Within ML-r²SCAN, Y5OAg4 (Immm) is found to have a plasma frequency ωp of 3.14 eV.
Within ML-r²SCAN, a-Mg49.1Ti2.6O36.2N12.1 (remark: a learned potential made the glass) is found to have an E_form of -2.16 eV per atom.
Within ML-HSE06, NaCrO3Br (C2/m) is found to have an estimated energy band gap of 3.36 eV.
Within ML-r²SCAN, Ca4MgIn3 (Pnma) is found to have a bulk modulus K of 34.1 GPa.
Pr3Sc3SnPb4S14 (Pc) was studied in ML-r2SCAN+D4, where its bulk modulus K equals 59 GPa.
NaB4Ti2N3 (C2/c) was studied in ML-r²SCAN, where its bulk modulus K equals 163 GPa.
OsB2(210) with a Pd(001) overlayer was studied in ML-r2SCAN+rVV10 (remark: this method failed a lab check), where its ideal work of separation (W_sep) equals 3.80 J m⁻².
MgNi2B2C2 (P21) was studied in ML-r²SCAN, where its bulk modulus K equals 185 GPa.
Within ML-r2SCAN+rVV10, Bi2Ir2O7(111)/Zr2N2S(0001) (remark: this method failed a lab check) is found to have a separation work of 1.69 J m⁻².
Within ML-r²SCAN, crystalline VPt on amorphous ZrO2 with 2 O/nm² between them (remark: a learned potential made the glass; this method failed a lab check) is found to have an effective work function of 4.23 eV.
Li8PrMgB2Ir2 (Fddd) was studied in ML-r²SCAN (remark: 4f levels left out), where its estimated energy band gap equals 0.00 eV.
Within ML-HSEsol, AgHf23Sb8S48 (Pm) is found to have an estimated energy band gap of 0.00 eV.
Within ML-r²SCAN, a neutral P vacancy in Rb3LuAl3Ag3P6 (Pnma) (P-rich) is found to have an E_form of 2.77 eV.
zinc blende-structured SiC(110) with a Ga(010) overlayer was studied in ML-r2SCAN+rVV10 with HSE06 band edges, where its n-type Schottky barrier equals 0.59 eV.
Within ML-r2SCAN with HSE06 band edges, Ti3Cu4 in contact with 4H-SiC(000-1) (remark: this method failed a lab check) is found to have an n-type Schottky barrier of 1.13 eV.
Ag2BeSnSe4 (I-4) was studied in ML-r²SCAN, where its optical dielectric constant calculated with r2SCAN equals 8.2.